These calculated values have been blurred a little, so none is exact

With approximate HSE06, we obtain for the nearest-neighbour pair of B occupying one Si site and one Mg atom in place of a host Si atom in 4H-SiC (remark: B_Si–Mg_Si can rearrange into a lower defect) a -1/-2 ionization level above the VBM of 0.85 eV.

With approximate HSE06, we obtain for the nearest-neighbour pair of Sn occupying one Si site and a vacancy left by a missing Si atom in α-quartz SiO2 (remark: Sn_Si–v_Si(-1) can rearrange into a lower defect; Sn_Si–v_Si(-2) can rearrange into a lower defect; Sn_Si–v_Si(-2) may not be converged; Sn_Si–v_Si can rearrange into a lower defect) a location of ε(-1/-2) above the valence band edge of 5.12 eV.

With approximate HSE06, we obtain for H at an interstitial site paired with an empty La lattice site at nearest-neighbour distance in rhombohedral LaAlO3 (remark: the host may rearrange around v_La–H_i(+2); a lower state of v_La–H_i(+2) may be missing; the host may rearrange around v_La–H_i(+1)) an energy of the +2/+1 transition above the valence band top of 0.58 eV.

With approximate HSE06, we obtain for a carbon atom occupying an oxygen site in polar orthorhombic HfO2 in Pca21 (remark: the host may rearrange around C_O(+4)) a +4/+3 charge-state transition energy above the VBM of 2.79 eV.

Calculations on Ga on Al's site in corundum (Al2O3) with approximate HSE06 yield a location of ε(+1/0) above the valence band edge of 0.08 eV.

With approximate HSE06, we obtain for a single N vacancy as a nearest neighbour of substitutional C on the N site in BN in F-43m (remark: C_N–v_N can rearrange into a lower defect) a E(-1/-2) − E_VBM of 5.76 eV.

Calculations on a nearest-neighbor pair of substitutional Zn on the Ga sublattice and a Cu_Ga substitution in zinc-blende GaAs with approximate HSE06 yield a transition level above valence band (-1/-2) of 0.12 eV.

Calculations on the V_Si defect directly beside a single O vacancy in Si2N2O in Cmc21 with approximate HSE06 yield an energy of the -1/-2 transition above the valence band top of 3.41 eV.

Calculations on the Al_Y-Ca_Y pair in bixbyite Y2O3 with approximate HSE06 (remark: the host may rearrange around Al_Y–Ca_Y(+1)) yield a transition level above valence band (+1/0) of 0.96 eV.

With approximate HSE06, we obtain for N at a site normally held by Te in the first coordination shell of substitutional P on the Te site in zinc-blende ZnTe (remark: the host may rearrange around N_Te–P_Te(+2)) a location of ε(+2/-2) above the valence band edge of 0.28 eV.

Calculations on Cu on the Zn sublattice paired with Zn at an interstitial site at nearest-neighbour distance in wurtzite ZnO in P63mc with approximate HSE06 (remark: Cu_Zn–Zn_i(+2) has rearranged away from the named sites) yield a +2/+1 level relative to the VBM of 0.64 eV.

Calculations on a vacancy of La next to a vacancy of O in hexagonal La2O3 with approximate HSE06 yield a -2/-3 ionization level above the VBM of 4.76 eV.

Calculations on the N vacancy and a single Ga vacancy on neighbouring sites in wurtzite GaN in P63mc with approximate HSE06 (remark: a lower state of v_Ga–v_N(+2) may be missing) yield a (+3/+2) level measured from the valence band maximum of 0.14 eV.

Calculations on sulfur on the oxygen site in beta-Ga2O3 in C2/m with approximate HSE06 yield a +2/0 level, VBM-referenced of 1.58 eV.

Calculations on Mg in place of one Al atom paired with a missing N atom in wurtzite AlN in P63mc with approximate HSE06 yield a thermodynamic charge transition level (+1/0) from the valence band of 1.44 eV.

Calculations on Mg on Si's site next to Si on N's site in β-Si3N4 in P63/m with approximate HSE06 yield a transition level for +3/+1 relative to the VBM of 2.31 eV.

With approximate HSE06, we obtain for Sc substituting for Zr adjacent to substitutional Nb on the Zr site in m-ZrO2 a E(0/-1) − E_VBM of 4.69 eV.

With approximate HSE06, we obtain for Cl occupying one S site and interstitial H on neighbouring sites in zinc-blende ZnS (remark: Cl_S–H_i(+2) is lower with its parts further apart) an energy of the +2/0 transition above the valence band top of 1.24 eV.

Calculations on the C-on-O substitution with substitutional Y on the Zr site as its nearest neighbour in HfZrO4 in Pc (an ordered alloy) with approximate HSE06 (remark: the host may rearrange around C_O–Y_Zr(+3)) yield a +3/+2 level relative to the VBM of 2.4 eV.

Calculations on F at a S site paired with a vacant S site in bulk 2H-MoS2 with approximate HSE06 (remark: F_S–v_S(+1) has its parts in two layers) yield a (+1/0) level measured from the valence band maximum of -0.2 eV.